Machine-learning estimates for possibly hypothetical materials

We ran ML-r2SCAN+D3 on melt-quenched amorphous Si68As32 (remark: a learned potential made the glass) and found that its form. energy is -0.33 eV atom⁻¹. We ran ML-r2SCAN meta-GGA on melt-quenched amorphous Si0.59Ta0.41O1.83N0.25 (remark: a learned potential made the glass) and found that its form. energy is -2.65 eV atom⁻¹. We ran ML-r2SCAN meta-GGA on melt-quenched amorphous Ga0.6Sc0.25La0.15O0.81N0.46 (remark: a learned potential made the glass) and found that its form. energy is -2.11 eV atom⁻¹. When melt-quenched amorphous S74Ge14As12 is calculated with ML-r2SCAN+D3 (remark: a learned potential made the glass), the form. energy is -0.11 eV atom⁻¹. When melt-quenched amorphous Y2O3/La2O3-doped SiO2 (10.8 mol% Y2O3 and 9 mol% La2O3) is calculated with ML-r2SCAN meta-GGA (remark: a learned potential made the glass), the form. energy is -3.20 eV atom⁻¹. We ran ML-r2SCAN+D3 on melt-quenched amorphous S38Se29Ge28Si5 (remark: a learned potential made the glass) and found that its form. energy is -0.27 eV atom⁻¹. When amorphous Sb10As11Se79 is calculated with ML-r2SCAN+D3 (remark: a learned potential made the glass), the form. energy is 0.01 eV atom⁻¹. We ran ML-r2SCAN meta-GGA on amorphous Y42Si35La23 oxynitride with 18% N (remark: a learned potential made the glass) and found that its form. energy is -3.12 eV atom⁻¹. When melt-quenched amorphous S51As41Ga8 is calculated with ML-r2SCAN+D3 (remark: a learned potential made the glass), the form. energy is -0.15 eV atom⁻¹. When melt-quenched amorphous Te71As29 is calculated with ML-r2SCAN+D3 (remark: a learned potential made the glass), the form. energy is 0.12 eV atom⁻¹. When melt-quenched amorphous Se73Ge20Si7 is calculated with ML-r2SCAN+D3 (remark: a learned potential made the glass), the form. energy is -0.18 eV atom⁻¹. When melt-quenched amorphous As61Sb28S7Ga4 is calculated with ML-r2SCAN+D3 (remark: a learned potential made the glass), the form. energy is 0.00 eV atom⁻¹. When melt-quenched amorphous Te76As18Se6 is calculated with ML-r2SCAN+D3 (remark: a learned potential made the glass), the form. energy is 0.11 eV atom⁻¹. When amorphous Si87Ti13 oxide is calculated with ML-r2SCAN meta-GGA (remark: a learned potential made the glass), the form. energy is -2.94 eV atom⁻¹. We ran ML-r2SCAN meta-GGA on amorphous Ta60Al31La9 oxynitride with 33% N (remark: a learned potential made the glass) and found that its form. energy is -2.35 eV atom⁻¹. When melt-quenched amorphous SiO2-Al2O3-La2O3 (17.8 mol% Al2O3 and 9.6 mol% La2O3, balance SiO2) is calculated with ML-r2SCAN meta-GGA (remark: a learned potential made the glass), the form. energy is -3.10 eV atom⁻¹.